ML-r²SCAN predicts that a SnMg₂SiN₄(010) slab (Pmn2₁) has an ionization potential of 4.5 eV.
ML-r²SCAN gives the (01-1) surface of Mg4P6O19 (P-1) an ionization potential of 7.8 eV.
ML-r²SCAN gives an InPt₂Hf₂Sb(110) slab (I4̄2d) an ionization potential of 4.2 eV.
ML-r²SCAN predicts that the (100) surface of Cs2Rb2CeNpF12 (C2/c) has an ionization potential of 4.1 eV.
ML-r²SCAN gives a RhAsSe(210) slab (P2₁3) an ionization potential of 5.0 eV.
ML-r²SCAN gives an YLa₃O₆(213̄4) slab (R3̄) an ionization potential of 4.2 eV.
ML-r²SCAN predicts that a tin carbide(210) slab (F4̄3m) has an ionization potential of 4.9 eV.
ML-r2SCAN+rVV10 predicts that a NbCuCl₆(011̄2) slab (R3̄) has an ionization potential of 6.6 eV.
ML-r²SCAN predicts that the (11-20) surface of Si2Ge3PdC6 (P3m1) has an ionization potential of 5.2 eV.
ML-r2SCAN+rVV10 predicts that a HgMg₃O₄(001) slab (Pmmn) has an ionization potential of 5.4 eV.
ML-r²SCAN gives a Ga₃BeTi₂SrO₁₀(031) slab (P2₁/c) an ionization potential of 3.9 eV.
ML-r²SCAN predicts that a FeMnAc₂O₆(010) slab (Cmmm) has an ionization potential of 4.4 eV.
ML-r²SCAN predicts that the (1-11) surface of MgNi(SO4)2 (P-1) has an ionization potential of 7.8 eV.
ML-r2SCAN+rVV10 gives the (001) surface of (H3O)2OsF6 (P41212) an ionization potential of 5.9 eV.
ML-r²SCAN predicts that a Rb₂SiH₆(100) slab (Fm3̄m) has an ionization potential of 3.9 eV.
ML-r²SCAN gives a SnCdCs₂Te₄(110) slab (I4̄2m) an ionization potential of 3.3 eV.
ML-r²SCAN predicts that the (0001) surface of MgZn2O3 (P3m1) has an ionization potential of 5.9 eV.
ML-r2SCAN+rVV10 predicts that a HgMgS₂(101) slab (I4̄2d) has an ionization potential of 6.2 eV.
ML-r²SCAN gives a Ga₆Ti₂Si₄O₂₁(211) slab (I4̄3m) an ionization potential of 7.4 eV.
ML-GGA-PBEsol predicts that a ThSrF₆(100) slab (Fm3̄m) has an ionization potential of 9.0 eV.
ML-r²SCAN predicts that a Bi₂Tl₂Mg₄Gd₂Na₄O₁₇(101) slab (Pm) has an ionization potential of 5.1 eV.
ML-r2SCAN+D4 predicts that a barium phosphate(100) slab (P2₁/c) has an ionization potential of 5.3 eV.
ML-r²SCAN predicts that a ScLiS₂(0001) slab (R3̄m) has an ionization potential of 4.5 eV.
ML-r2SCAN+rVV10 predicts that a CrMnO₄H₂(101̄1) slab (R3m) has an ionization potential of 5.0 eV.
ML-r²SCAN gives a ScCdKBr₆(0001) slab (P3̄1c) an ionization potential of 6.5 eV.
ML-r2SCAN+rVV10 predicts that the (11-20) surface of AlAs (P63mc) has an ionization potential of 5.7 eV.
ML-r2SCAN+rVV10 gives the (11-20) surface of KBaInTe2 (R3m) an ionization potential of 4.0 eV.
ML-r2SCAN+rVV10 predicts that a GaInZnSe₄(100) slab (I4̄) has an ionization potential of 6.1 eV.
ML-r2SCAN+rVV10 predicts that a BaAsSe₂(100) slab (C2) has an ionization potential of 4.8 eV.
ML-r²SCAN predicts that a Na₃KS₂(101̄2) slab (P3̄m1) has an ionization potential of 3.9 eV.
ML-r²SCAN gives a BrV₂O₃F₃(132) slab (P4) an ionization potential of 8.1 eV.
ML-r2SCAN+U gives a RuBi₆ZrLi₄O₁₅(011) slab (P1̄) an ionization potential of 4.0 eV.